Rough figures, taken from calculations and perturbed at random

When the rhenium-fluorine pair (Re(Mo)–F(S)) in molybdenite (MoS₂) in #194 is calculated with approximate HSE06 (remark: the donor level of Re_Mo is probably too deep), the E_bind (F(S)⁻ + Re(Mo)⁰ ⇌ (F(S)–Re(Mo))⁻, positive means attraction) is 0.8 eV. When the hydrogen-chlorine pair (Hᵢ–Cl(C)) in 4H-SiC in #186 is calculated with approximate HSE06, the E_bind (n-type limit, E_F = E_c, positive means attraction) is 0.91 eV. We ran approximate r2SCAN on interstitial silver diffusion in β-Ga₂O₃ (1+ charge state) and found that its barrier to migration in the [0 1 0] direction is 0.02 eV. We ran approximate HSE06 on the strontium-aluminum pair (Sr(Hf)–Al(Hf)) in monoclinic HfO₂ (remark: the host may rearrange around Al_Hf–Sr_Hf(0); the host may rearrange around Al_Hf–Sr_Hf(-1)) and found that its (0/−) thermodynamic transition level above the valence band edge is 0.55 eV. We ran approximate HSE06 on the hydrogen-vacancy pair (Hᵢ–Va(Si)) in α-quartz SiO₂ (remark: v_Si(-3) may not be converged) and found that its E_bind (Va(Si)³⁻ + Hᵢ⁺ ⇌ (Va(Si)–Hᵢ)²⁻, positive means attraction) is 5.19 eV. We ran approximate HSE06 on the vacancy-yttrium pair (Va(La)–Y(La)) in A-La₂O₃ (remark: the host may rearrange around Y_La–v_La(0); the host may rearrange around v_La(0)) and found that its E_bind (Fermi level at the host's own trapped hole's level, positive means attraction) is 0.06 eV. We ran approximate HSE06 on the magnesium-fluorine pair (Mg(Sc)–F(O)) in C-type Sc₂O₃ and found that its E_bind (neutral defects, positive means attraction) is 4.89 eV. We ran approximate HSE06 on the magnesium-magnesium pair (Mg(Hf)–Mg(Hf)) in HfZrO₄ in #7 (an ordered alloy) (remark: Mg_Hf–Mg_Hf(-4) can rearrange into a lower defect; Mg_Hf–Mg_Hf(-4) may not be converged) and found that its E_bind (E_F = E_v + E_g/2, positive means attraction) is -0.42 eV.